Machine-learning estimates, not calculations

Pm-3m Cu3Au (110) covered by Pbam Y4C5 (010) was studied in surrogate r2SCAN+rVV10, where its work of separation equals 2.47 J/m².

Within surrogate r2SCAN+rVV10, R-3m B (10-11) covered by R-3c GaBO3 (10-11) is found to have a work of separation of 2.12 J/m².